# Output of a DFT surrogate

| Formula | Space group | Functional | Electron band mass [m_0] |
|---|---|---|---|
| hexagonal Nd(OH)₃ | - | ML-r2SCAN | 0.6 |
| ordered BaSrMnTe₁.₅Se₁.₅ | C2 | ML-r²SCAN+rVV10 | 0.8 |
| Sr₁₆Cu₈O₂₃ | P1̄ | ML-r2SCAN | 8 |
| Ca₃BiP | C2/c | ML-r²SCAN+rVV10 | 0.23 |
| YCaInS4 | Imma | ML-r2SCAN | 0.25 |
| SrSc2S4 | P21/m | ML-r2SCAN | 0.7 |
| BaGeF₆ | R3̄ | ML-r2SCAN | 0.6 |
| SrCaYTaO₆ | Cm | ML-r2SCAN | 1.1 |
| C₂H₁₀Cl₄N₂Zn | P2₁2₁2₁ | ML-r²SCAN+rVV10 | 0.7 |
| NiSb₂Se₄ | C2/m | ML-r²SCAN+rVV10 | 1.1 |
| LiHg₃VS₆ | P6̄c2 | ML-r2SCAN | 1.3 |
| KGaO₂ | Ima2 | ML-r²SCAN, without spin-orbit coupling, over all directions | 0.4 |